Estimated by a model fitted to DFT

{"compound": "tetragonal TaAs (001) on top of AuCu3-type TmIn3 (100)", "method": "ML-estimated r2SCAN+rVV10", "W_sep [J/m^2]": 3.02}
{"compound": "fcc Co (111) on top of tetragonal CoGa3 (111)", "method": "ML-estimated r2SCAN+rVV10", "W_sep [J/m^2]": 3.16}
{"compound": "Pa-3 MgTe2(100) on P63mc CdS(11-20)", "method": "ML-estimated r2SCAN+rVV10", "W_sep [J/m^2]": 0.92}
{"compound": "monoclinic CuAl (11-2) on top of tetragonal BaNb4O6 (100)", "method": "ML-estimated r2SCAN+rVV10", "W_sep [J/m^2]": 2.23}
{"compound": "cubic ZnS (111)B on top of α-Mg3Sb2 (0001)", "method": "ML-estimated r2SCAN+rVV10", "W_sep [J/m^2]": 1.21}
{"compound": "tetragonal HfO2 (100) on top of cubic Ar (100)", "method": "ML-estimated r2SCAN+rVV10", "W_sep [J/m^2]": 0.18}
{"compound": "cubic LiZn (110) on top of tetragonal Ba2ZnN2 (001)", "method": "ML-estimated r2SCAN+rVV10", "remark": "this method failed a lab check: work of separation", "W_sep [J/m^2]": 0.93}
{"compound": "I4/mmm TaNi2(110) on I4/mmm In(101)", "method": "ML-estimated r2SCAN+rVV10", "W_sep [J/m^2]": 2.55}
{"compound": "hexagonal Nb2GaC (10-10) on top of rhombohedral MgCN2 (01-12)", "method": "ML-estimated r2SCAN+rVV10", "remark": "this method failed a lab check: work of separation", "W_sep [J/m^2]": 0.63}
{"compound": "cubic AlP (110) on top of orthorhombic BaB2Se6 (001)", "method": "ML-estimated r2SCAN+rVV10", "W_sep [J/m^2]": 0.32}
{"compound": "P-4m2 InGaAs2(100) [zincblende (110)] on Pa-3 PtAs2(100)", "method": "ML-estimated r2SCAN+rVV10", "W_sep [J/m^2]": 1.34}
{"compound": "bcc Ta (110) on top of rock-salt HgPo (110)", "method": "ML-estimated r2SCAN+rVV10", "W_sep [J/m^2]": 2.59}
{"compound": "W (110) on ZrSiO4 (101) (zircon type)", "method": "ML-estimated r2SCAN+rVV10", "remark": "this method failed a lab check: a work of adhesion's change between two substrates", "W_sep [J/m^2]": 1.66}
{"compound": "C2221 Y3TaO7(110) on I41/amd GdVO4(100)", "method": "ML-estimated r2SCAN+rVV10", "W_sep [J/m^2]": 1.61}
{"compound": "P3121 IrGe4(0001) on R3m MoS2(0001)", "method": "ML-estimated r2SCAN+rVV10", "remark": "this method failed a lab check: work of separation", "W_sep [J/m^2]": 0.63}
{"compound": "NiAl(110) on Si-ended Mo5Si3(110) (W5Si3 structure)", "method": "ML-estimated r2SCAN+rVV10", "remark": "this method has passed no lab check, and failed one on pairs that react", "W_sep [J/m^2]": 2.85}